La₃Sr₂Pd₂ (C2/m) | ML-r2SCAN | plasma energy 2.17 eV
Cu (Fm-3m), dilute Ta solute | ML-r2SCAN | solution enthalpy referenced to the pure solute element 1.39 eV
niobium nitride (100)/arsenene monolayer junction | ML-r²SCAN+rVV10 with HSE06 band edges (remark: this method failed a lab check) | Schottky barrier to the conduction band 0.34 eV
SrBi₂Cu₃O₇ (Pbam) | ML-r²SCAN+U | formation energy -1.36 eV/atom
Zr3GeN2 (P63/mmc), neutral Ge vacancy, Ge-rich | ML-r2SCAN | defect formation energy 1.69 eV
TaRu4Ga3 (I4/mmm) | ML-r2SCAN | bulk modulus B 245 GPa
Ga2TaO5 (P1), interstitial H | ML-HSE06 (remark: further charges may be stable) | charge-state transition level (+1/0) referenced to the VBM 2.72 eV
Mn₅Cr₂Fe₆O₂₃ (Pbca) | ML-r²SCAN+U | shear modulus G 94 GPa